Estimates, from a fitted model

# ML-estimated band gap [electron volts]; ML-estimated Young's modulus E [GPa]; ML-estimated mean atomic volume [Å³]; ML-estimated thermal conductivity [W/mK]; ML-estimated enthalpy of formation [eV/atom]
K3Er(InS4)2 2.70 37.4 26.5 0.9 -1.25
Ba3Mo2Sb4O19 3.27 100 14.66 2.0 -2.18
SnC 1.62 226 15.80 160 0.49
Ba2ZrS2Se2 1.31 68 28.8 0.9 -2.14
BiSeClO2.25S0.75 2.41 41.3 19.67 0.9 -1.00
CdIn4GeP4S3 1.77 66 23.8 2.4 -0.46
CuRh1.7Ti0.3O4 1.19 134 10.69 4.7 -1.18
Ga1.2In0.8Se3 2.19 49.7 26.2 1.1 -0.75
Ba2As1.9Bi0.1O5 3.15 61 18.18 1.3 -2.33
Ga4S5 2.76 56 21.9 2.9 -0.99
tetragonal In0.8Zn0.2Te (I4/mcm) 0.59 40.5 30.4 0.74 -0.38
Cs1.99Rb0.01P2PdSe6 1.63 17.5 31.4 0.71 -0.70
MnCS2 2.71 44.8 18.86 3.7 -0.37
NaSc0.3Lu0.7Te2 1.83 49.9 29.9 1.3 -1.40
Nb13Cu0.95Cd0.05O33 2.61 160 14.00 2.8 -2.76
Na1.32Ti0.68Al0.96O4 4.14 125 12.15 2.8 -2.91
K2Y4Sn2HgS12 2.28 50 25.3 1.1 -1.54
Ba3Si2Ag2Se8 2.48 48.3 27.3 0.50 -1.29
Ba0.3103Ca1.4137H2.447Br 3.49 62 17.10 1.9 -1.20
K2SeS1.99As0.01O6 (P21/c) 3.87 24.0 17.93 1.1 -1.63
K0.75Na0.25As10 1.25 33.9 26.0 1.5 -0.09
Ge2Hg6S7 1.94 38.2 24.1 0.52 -0.29
Pt0.08Fe0.92Te2 0.18 140 21.8 2.4 -0.20
CaNbNTe2 0.68 63 23.3 2.0 -1.08